Surrogate-model predictions

When Ta2C(01-11) [P-3m1] on top of YCo5(0001) [P6/mmm] is calculated with ML-r²SCAN+rVV10, the work of separation is 4.26 J/m².
We ran ML-r²SCAN+rVV10 on NiSb(10-10) [P6_3/mmc] on top of MoO2(100) [P4_2/mnm] and found that its work of separation is 0.37 J/m².
When Fm-3m Pd(110) on I4/mmm Th2N2Te(101) is calculated with ML-r²SCAN+rVV10 (remark: this method failed a lab check: work of separation), the work of separation is 2.33 J/m².
When CoB(210) [Pnma] on top of AlAs(110) [F-43m] is calculated with ML-r²SCAN+rVV10 (remark: this method failed a lab check: work of separation), the work of separation is 1.84 J/m².
We ran ML-r²SCAN+rVV10 on I4/mmm La2O2Te(101) on C2/c LaNbO4(110) and found that its work of separation is 1.06 J/m².
We ran ML-r²SCAN+rVV10 on Ba2In2O5(100) [Ima2] on top of Rh2S3(100) [Pbcn] and found that its work of separation is 1.71 J/m².
When Nb5Se4(110) [I4/m] on top of SrY2O4(001) [Pnma] is calculated with ML-r²SCAN+rVV10 (remark: this method failed a lab check: work of separation), the work of separation is 0.87 J/m².
When YB12(110) [Fm-3m] on top of La2Hf2O7(110) [Fd-3m] is calculated with ML-r²SCAN+rVV10 (remark: this method failed a lab check: work of separation), the work of separation is 1.6 J/m².